## hexagonal AuSn(10-11)/cubic VN(100)
ML-r2SCAN+rVV10 results
remark: this method failed a lab check
work of interfacial separation: 1.23 J/m2

## cubic Ag(111)/orthorhombic BaI2(100)
ML-r2SCAN+rVV10 results
remark: this method failed a lab check
work of interfacial separation: 0.42 J/m2

## P63/mmc Tc(0001) on Fd-3m ZrMo2(111)
ML-r2SCAN+rVV10 results
remark: this method failed a lab check
work of interfacial separation: 5.45 J/m2

## I4/mmm Y2BiO2(101) on P-3m1 CdCl2(0001), fit 2
ML-r2SCAN+rVV10 results
remark: this method failed a lab check
work of interfacial separation: 0.50 J/m2

## hexagonal Os(0001)/orthorhombic Te2SO7(010)
ML-r2SCAN+rVV10 results
remark: this method failed a lab check
work of interfacial separation: 0.46 J/m2

## hexagonal Tl(0001)/orthorhombic Sc2S3(001)
ML-r2SCAN+rVV10 results
remark: this method failed a lab check
work of interfacial separation: 0.56 J/m2

## Fm-3m NaBr(100) on R-3m RbTbSe2(0001)
ML-r2SCAN+rVV10 results
remark: this method failed a lab check
work of interfacial separation: 0.12 J/m2

## tetragonal MgSb2O6(100)/tetragonal AlInP2(100) [zincblende (110)]
ML-r2SCAN+rVV10 results
remark: this method failed a lab check
work of interfacial separation: 2.08 J/m2